# Output of a DFT surrogate for known or invented materials

Calculations on In4Ga17Au5 [No. 65] with ML-r2SCAN meta-GGA yield a formation energy of -0.1 eV per atom. Calculations on Pb3GeBr8 [No. 166] with ML-r²SCAN+rVV10 yield a formation energy of -0.9 eV per atom. Calculations on Co8Cr6Pd3Cu11 [No. 123] with ML-r2SCAN meta-GGA yield a formation energy of 0.1 eV per atom. Calculations on RbLa2AsTe2 [P-3m1] with ML-r²SCAN+rVV10 yield a formation energy of -1.7 eV per atom. Calculations on Y4Zn11P6N2 [No. 216] with ML-r2SCAN meta-GGA yield a formation energy of -0.7 eV per atom. With ML-r2SCAN meta-GGA, we obtain for NdNi5Si [No. 194] a formation energy of -0.4 eV per atom. With ML-r²SCAN+rVV10, we obtain for (BaF2)2·HF [No. 8] a formation energy of -3.5 eV per atom. With ML-r²SCAN+U, we obtain for MgFe2Bi4Mo2O16 [No. 2] a formation energy of -1.8 eV per atom.